Estimated by a model fitted to DFT

diamond-cubic Ge (Fd-3m, No. 227), vanadium interstitial paired with a substitutional P dopant by surrogate HSE → E_bind (neutral pair from neutral constituents, positive = bound) 0.45 eV
wurtzite AlN (P63mc), As on N's site next to K on Al's site by surrogate HSE → E_bind (As_N^{+} + K_Al^{+} -> (As_N-K_Al)^{2+}, positive = bound) 3.06 eV
anatase (TiO2), (Y_Ti + Al_Ti) complex by surrogate HSE (remark: shallow levels aren't counted) → (0/2-) CTL below the CBM 2.4 eV
tetragonal ZrO2, Au_i diffusion, +3 charge state by ML-r²SCAN → migration barrier 2.19 eV
4H-SiC (P63mc), S on C's site next to interstitial Cl by surrogate HSE → E_bind (Fermi energy at the conduction band edge, positive = bound) 0.75 eV
monoclinic HfO2 (P2_1/c, No. 14), (W_Hf + C_O) complex by ML-HSE → E_bind (neutral pair from neutral constituents, positive = bound) 3.41 eV
θ-Al2O3, Ta_i diffusion, +4 charge state by ML-estimated HSE → migration barrier 1.78 eV
β-Ga2O3, interstitial vanadium diffusion, +2 charge state by surrogate HSE → migration barrier 0.97 eV
cubic Y2O3, (W_Y + Hf_Y) complex by surrogate HSE → E_bind (Hf_Y^{+} + W_Y^{-} -> (Hf_Y-W_Y)^{0}, positive = bound) 0.54 eV
zinc-blende GaAs (F-43m, No. 216), (K_i + H_i) complex by ML-predicted HSE → E_bind (H_i^{-} + K_i^{+} -> (H_i-K_i)^{0}, positive = bound) 0.7 eV
β-Si3N4, (Mg_Si + Be_Si) complex by estimated HSE → E_bind (Be_Si^{0} + Mg_Si^{-} -> (Be_Si-Mg_Si)^{-}, positive = bound) 0.97 eV
wurtzite GaN (P63mc), F on N's site next to interstitial Ga by ML-estimated HSE (remark: shallow levels aren't counted) → (0/-) CTL above the VBM 3.1 eV